compound & symmetry & system & functional & formation energy of a close antisite pair [eV] \\
\hline
MgO & F-43m & O and Mg on each other's sites, charge: 0 & ML-DFT (r2SCAN) & 11.9 \\
Ca2ZrS4 & Pbam & Ca and Zr on each other's sites, charge: 0 & ML-DFT (r2SCAN) & 0.8 \\
LuAlIn2Sb4 (lutetium aluminum indium antimonide) & #15 & (Al_In + In_Al) defect complex, charge: 0 & ML-r²SCAN+rVV10 & -0.1 \\
LiSn4Se5 & I4/m & Sn and Li on each other's sites, charge: 0 & ML-DFT (r2SCAN) & 0.2 \\
yttrium scandate & #73 & (Sc_Y + Y_Sc) defect complex, charge: 0 & ML-DFT (r2SCAN) & -0.2 \\
double perovskite Ca2GaTaO6 & - & (Ca_Ga + Ga_Ca) defect complex, charge: 0 & ML-r²SCAN+U & 2.2 \\
SrMg2Ag & Cmcm & Ag and Mg on each other's sites, charge: 0 & ML-DFT (r2SCAN) & 0.6 \\
La2Ir2Zn intermetallic & #15 & (Zn_La + La_Zn) defect complex, charge: 0 & ML-DFT (r2SCAN) & 2.3 \\
SrZn3Al2 intermetallic & #191 & (Al_Zn + Zn_Al) defect complex, charge: 0 & ML-DFT (r2SCAN) & 0.0 \\
GaFeO3 (gallium iron oxide) & #62 & (Fe_Ga + Ga_Fe) defect complex, charge: 0 & ML-r²SCAN+U & 0.6 \\
NaTaO3 & P-1 & Na and Ta on each other's sites, charge: 0 & ML-DFT (r2SCAN) & 2.9 \\
A15 Ti3Pt & - & (Pt_Ti + Ti_Pt) defect complex, charge: 0 & ML-DFT (r2SCAN) & 1.4 \\